Throughout this document, values are a machine-learned model's estimates of what the named functional would produce, not calculations or measurements. Some random noise has been added.

Our surrogate r2SCAN estimate of the segregation energy per atom (most stable interface position minus a position inside the semiconductor) for an interstitial Mn atom at the interface that Si (111) forms with In (body-centred tetragonal) (remark: an idealized interface) is -1.1 eV.
Applied to La on Zn's site next to Ni on Zn's site in zinc-blende ZnSe (F-43m), surrogate HSE06 gives the binding energy (positive if they attract) (between neutral defects) as 1.6 eV.
In the case of the complex formed by vanadium at the Zr position and a Si monovacancy in ZrSiO4 (zirconium silicate) (I4_1/amd), the complex binding energy (> 0 is attractive) for neutral defects from surrogate HSE06 is about 5.6 eV.
If you need the incremental interstitial binding energy for the vacancy-centred Ge3V cluster in diamond cubic Si after capturing one Hf atom in an interstitial position (remark: all defects neutral), surrogate HSE06 gives 3.27 eV.
This section concerns Sb on C's site next to interstitial vanadium in 3C-SiC (F-43m), whose binding energy of the complex for neutral defects (energy cost of separating the pair) in surrogate HSE06 is -0.1 eV.
As for the H_Ge–Zr_Ge complex in zinc blende Si0.5Ge0.5 (F-43m, ordered alloy phase), the pair binding energy for neutral defects (positive means attraction) with surrogate HSE06 comes out at about 2.0 eV.
Evaluating the binding energy (positive if they attract) (between neutral defects) for the complex formed by an interstitial aluminum atom and a silver dopant on a germanium site in zincblende Si0.5Ge0.5 (F-43m, cubic, ordered mixed crystal) with surrogate HSE06 gives 2.72 eV.
The pairing energy for neutral pair from neutral constituents (isolated defects minus complex) that surrogate HSE06 assigns to the $\mathrm{V_{Sn}}$–$\mathrm{Mg_{Sn}}$ complex in α-OSn (P4/nmm) is 0.21 eV.
Turning to the NiSi/SiGe (110) interface with interstitial Zn (remark: an idealized interface), the surrogate r2SCAN solute segregation energy (energy with the dopant at its preferred interface site less that with it in the semiconductor) amounts to -1.7 eV.
For the best-site segregation energy for the Li interstitial at the boundary between Si (111) and a film of TiAl₃ (D022) (remark: an idealized interface), the surrogate r2SCAN value is about -1.0 eV.
Surrogate r²SCAN+rVV10 predicts the relaxed work of separation for Nb (110) on LaOCl (001) with 8.9e14 atoms/cm² of Cl where the two meet (remark: this method failed a lab check: a work of adhesion's change between two substrates) to be about 0.3 J/m2.
We report the surrogate HSE06 pair binding energy (energy cost of separating the pair) for neutral defects for the Cd-C pair (Cd_Zr–C_O) in monoclinic zirconia as 2.40 eV.
According to surrogate HSE06, the binding energy (positive if they attract) (between neutral defects) for the Ti_Zr-Ti_Zr complex in monoclinic ZrO₂ (P2₁/c, monoclinic) equals 0.6 eV.
